Estimated by a model fitted to DFT

Ti3Al(10-10) [P6_3/mmc] on a Hf(0001) [P6_3/mmc] substrate / surrogate r2SCAN+rVV10 / work of separation: 4.16 J/m²
interface between TiAl(101) and Mo5Si3(101) (W5Si3 type) / surrogate r2SCAN+rVV10 (remark: this method has passed no lab check, and failed one on pairs that react) / work of separation: 4.04 J/m²
WB(001) [I4_1/amd] on a SrAgP(10-12) [P6_3/mmc] substrate / surrogate r2SCAN+rVV10 (remark: this method failed a lab check: work of separation) / work of separation: 1.95 J/m²
Fm-3m ZrC(100) on I-42d AgInSe2(110) / surrogate r2SCAN+rVV10 (remark: this method failed a lab check: work of separation) / work of separation: 0.85 J/m²
Cmc21 MoP2(010) on Pm-3m CsHgF3(100) / surrogate r2SCAN+rVV10 (remark: this method failed a lab check: work of separation) / work of separation: 1.23 J/m²
TaP(001) [I4_1md] on an Au(110) [Fm-3m] substrate / surrogate r2SCAN+rVV10 / work of separation: 3.88 J/m²
TmIn3(110) [Pm-3m] on a Te2SO7(010) [Pmn2_1] substrate / surrogate r2SCAN+rVV10 (remark: this method failed a lab check: work of separation) / work of separation: 1.18 J/m²
LaRh(001) [Cmcm] on a BaO2(001) [I4/mmm] substrate / surrogate r2SCAN+rVV10 (remark: this method failed a lab check: work of separation) / work of separation: 2.41 J/m²
SrCuAs(10-10) [P6_3/mmc] on a BaO(100) [Fm-3m] substrate / surrogate r2SCAN+rVV10 / work of separation: 0.68 J/m²
In(101) [I4/mmm] on a K3As(0001) [P6_3/mmc] substrate / surrogate r2SCAN+rVV10 (remark: this method failed a lab check: work of separation) / work of separation: 0.7 J/m²
interface between Hf(0001) and B-terminated TiB2(0001) (aluminium diboride type) / surrogate r2SCAN+rVV10 (remark: this method has passed no lab check, and failed one on pairs that react) / work of separation: 7.87 J/m²
Co(10-10) [P6_3/mmc] on a CuAl2(101) [I4/mcm] substrate / surrogate r2SCAN+rVV10 / work of separation: 3.41 J/m²
Pm-3m Cu3Au(100) on Fm-3m LiBr(110) / surrogate r2SCAN+rVV10 (remark: this method failed a lab check: work of separation) / work of separation: 0.65 J/m²
P63/mmc ZrNi3(10-10) on P6/mmm ThIr5(11-21) / surrogate r2SCAN+rVV10 / work of separation: 4.58 J/m²
VN(100) [Fm-3m] on a LuMg(111) [Pm-3m] substrate / surrogate r2SCAN+rVV10 / work of separation: 2.01 J/m²
P21 Te2O5(100) on R3m Sb2TeSe2(0001) / surrogate r2SCAN+rVV10 / work of separation: 0.33 J/m²
I4/mcm Ir3Si(101) on P2/c InNbO4(010) / surrogate r2SCAN+rVV10 (remark: this method failed a lab check: work of separation) / work of separation: 1.72 J/m²
In(101) [I4/mmm] on a Pt(100) [Fm-3m] substrate / surrogate r2SCAN+rVV10 / work of separation: 3.86 J/m²
Ti8C5(01-12) [R-3m] on a RuO2(110) [P4_2/mnm] substrate / surrogate r2SCAN+rVV10 / work of separation: 6.51 J/m²
Fm-3m NiSi2(110) on Im-3m Li(110) / surrogate r2SCAN+rVV10 / work of separation: 2.03 J/m²
Pnma PtSi(100) on P63/mmc Mg(10-11) / surrogate r2SCAN+rVV10 / work of separation: 2.46 J/m²
Cr5B3(101) [I4/mcm] on a PrMg(110) [Pm-3m] substrate / surrogate r2SCAN+rVV10 / work of separation: 3.43 J/m²
NdAlO3(11-20) [R-3c] on a CaTiO3(001) [Pnma] substrate / surrogate r2SCAN+rVV10 / work of separation: 2.75 J/m²
ZrSiS(001) [P4/nmm] on an Au(111) [Fm-3m] substrate / surrogate r2SCAN+rVV10 / work of separation: 0.81 J/m²